According to ML-r²SCAN, orthorhombic Pt2Au3Ga (Fddd) has a reflectance (450 nm) of 51.8 %.

According to ML-r²SCAN, orthorhombic DyRuAu2 (Pnma) has a reflectance (450 nm) of 52.5 %.

At the ML-r²SCAN level, Ca2LaRh2 (Immm) shows a reflectance (450 nm) of 49.5 %.

According to ML-r²SCAN, monoclinic Fe7Si5 (C2/m) has a reflectance (450 nm) of 47.0 %.

At the ML-r²SCAN level, hexagonal CaCo3Ge2 (P63/mmc) shows a reflectance (450 nm) of 43.1 %.

According to ML-r²SCAN, La3YCo8P8 (P4/mmm) has a reflectance (450 nm) of 41.0 %.

At the ML-r²SCAN level, orthorhombic Cd36Ga8Mo3Ru (Amm2) shows a reflectance (450 nm) of 69.9 %.

At the ML-r²SCAN level, orthorhombic LaIrNiGa5 (Imm2) shows a reflectance (450 nm) of 51.4 %.

At the ML-r²SCAN level, La2Co3AgGa4 (P-4m2) shows a reflectance (450 nm) of 51.4 %.

According to ML-r²SCAN, cubic Nb4RuAu (F-43m) has a reflectance (450 nm) of 60.5 %.

According to ML-r²SCAN, tetragonal MnNbZr (I4mm) has a reflectance (450 nm) of 54.2 %.

At the ML-r²SCAN+rVV10 level, monoclinic Y6Ge5Te (C2/m) shows a reflectance (450 nm) of 38.7 %.

According to ML-r²SCAN, orthorhombic Y5Rh2Pt2 (Cmce) has a reflectance (450 nm) of 50.2 %.

According to ML-r²SCAN, Nb2Ir5AgB2 (P-62m) has a reflectance (450 nm) of 54.8 %.

According to ML-r²SCAN, monoclinic Ag8Ga3 (C2/m) has a reflectance (450 nm) of 69.9 %.

According to ML-r²SCAN, Cu4Zn5Al (C2/m) has a reflectance (450 nm) of 65.7 %.

At the ML-r²SCAN level, monoclinic Pt2GeBi3 (Pm) shows a reflectance (450 nm) of 61.5 %.

According to ML-r²SCAN, monoclinic YAu6Al (C2/m) has a reflectance (450 nm) of 57.4 %.

At the ML-r²SCAN level, Mg2AuIrN2 (Pmmm) shows a reflectance (450 nm) of 37.3 %.

According to ML-r²SCAN, orthorhombic Ca2Ni3Rh (Amm2) has a reflectance (450 nm) of 53.2 %.

At the ML-r²SCAN level, orthorhombic YPd3Sn (Imma) shows a reflectance (450 nm) of 48.8 %.

According to ML-r²SCAN, rhombohedral Sc8C3OSe3 (R-3m) has a reflectance (450 nm) of 32.7 %.

According to ML-r²SCAN, Ta7Nb5 (Immm) has a reflectance (450 nm) of 48.0 %.

According to ML-r²SCAN, Sr2Ge3AgSn4 (P-4m2) has a reflectance (450 nm) of 57.6 %.